Surrogate-model predictions

When a single O atom replacing Si directly beside an extra Mn atom between lattice sites in diamond cubic Si (space group Fd-3m) is calculated with estimated HSE06, the association energy for O_Si(0) + Mn_i(0) → O_Si–Mn_i(0) is 2.15 eV.

We ran ML-estimated HSE06 on the Sn_Si-V_Ge pair in zinc-blende SiGe (an ordered alloy) and found that its binding energy associated with Sn_Si(0) + v_Ge(-1) → Sn_Si–v_Ge(-1) is 1.2 eV.

We ran surrogate HSE06 on the nearest-neighbour configuration of C at a site normally held by Al and a single Cr interstitial in θ-Al2O3 and found that its binding energy of the pair in charge state +2 is 0.76 eV.

We ran estimated HSE06 on the Se_O-Cr_i pair in rock-salt MgO and found that its binding energy of the neutral pair is 0.44 eV.

We ran ML-r2SCAN on the Ga interstitial [+3] in LiTaO3 (rhombohedral) and found that its energy barrier for diffusion (excluding formation) is 1.93 eV.

We ran ML-HSE06 on migration of interstitial tungsten in YOF (space group R-3m) (rhombohedral, charge +6) and found that its activation energy for migration is 2.68 eV.

We ran ML-predicted HSE06 on the nearest-neighbour configuration of S at a site normally held by As and the Cl_i defect in zinc-blende AlAs (space group F-43m) and found that its association energy for S_As(+1) + Cl_i(-1) → S_As–Cl_i(0) is 0.88 eV.

When Cd replacing a Zn atom next to Sr replacing an In atom in InGaZnO4 (space group P2/m) (an ordered alloy) is calculated with ML-estimated HSE06, the binding energy of the +1 complex is 0.11 eV.

When Si on the O site paired with a Co_i interstitial in anatase TiO2 is calculated with ML-predicted HSE06, the binding energy (positive if they attract) (Fermi level at the conduction band's bottom) is 0.62 eV.

When migration of interstitial O in GaN (space group P63mc) (wurtzite, charge -2) is calculated with surrogate HSE06, the migration barrier is 1.68 eV.

When S on O's site next to Sr on La's site in hexagonal La2O3 is calculated with ML-predicted HSE06, the binding energy in the neutral charge state is 1.41 eV.

When substitutional Au on the Si sublattice diffusing with a Si vacancy in C54 TiSi2 is calculated with surrogate r2SCAN, the energy barrier for diffusion (excluding formation) is 1.32 eV.

We ran ML-estimated HSE06 on a nearest-neighbor pair of gallium in place of one phosphorus atom and substitutional calcium on the indium sublattice in zinc-blende InP (remark: shallow levels aren't counted) and found that its depth of the +3/+1 level below the CBM is 0.99 eV.

When a complex of Mn occupying one Al site and the Ni_i defect at nearest-neighbour separation in rhombohedral LaAlO3 is calculated with ML-HSE06, the binding energy (positive if they attract) (Mn_Al(-2) + Ni_i(0) → Mn_Al–Ni_i(-2)) is 0.71 eV.

When the Ge_Ga-W_Ga pair in β-Ga2O3 is calculated with surrogate HSE06, the energy lowering upon pairing, Ge_Ga(+1) + W_Ga(+2) → Ge_Ga–W_Ga(+3) is -0.7 eV.

We ran ML-predicted HSE06 on the Ag_Sn-F_O complex in rutile SnO2 and found that its binding energy (positive if they attract) (between neutral defects) is 3.01 eV.

When the Ag_Zn-C_Se pair in zinc-blende ZnSe is calculated with surrogate HSE06, the binding energy (positive if they attract) (Ag_Zn(+1) + C_Se(0) → Ag_Zn–C_Se(+1)) is 1.27 eV.

We ran surrogate HSE06 on the Al_Si-Be_Si complex in 3C-SiC (space group F-43m) and found that its complex binding energy, Al_Si(-1) + Be_Si(-1) → Al_Si–Be_Si(-2) is -0.39 eV.

When Ba on Cd's site next to Br on Te's site in zinc-blende CdTe is calculated with ML-predicted HSE06, the reaction energy gain for Ba_Cd(0) + Br_Te(+1) → Ba_Cd–Br_Te(+1) is 0.35 eV.

When diffusing Br interstitials [+1] in BN (space group F-43m) (zinc-blende) is calculated with estimated r2SCAN, the rate-limiting migration barrier is 1.64 eV.

When Li_In + V_In complex with charge -5 in bixbyite In2O3 is calculated with ML-predicted HSE06, the migration barrier is 1.6 eV.

When one Ge atom in place of a host Si atom with the As_O substitutional defect as its nearest neighbour in α-quartz SiO2 is calculated with surrogate HSE06, the defect-pair binding energy for As_O(+3) + Ge_Si(0) → As_O–Ge_Si(+3) is 1.88 eV.

When the P-on-O substitution paired with Ta occupying one Hf site at nearest-neighbour distance in monoclinic HfO2 is calculated with ML-HSE06, the binding energy (positive if they attract) (P_O(+5) + Ta_Hf(+1) → P_O–Ta_Hf(+6)) is -0.94 eV.

When substitutional P on the Ge site next to a single Li interstitial in diamond-cubic Ge (space group Fd-3m) is calculated with ML-predicted HSE06, the binding energy (positive if they attract) (Fermi level at the valence band's top) is -0.38 eV.